According to ML-r2SCAN, a (1 0 2) slab of La$_4$Pt$_3$Cu (space group Pmm2) has a surface formation energy of 0.91 J m-2.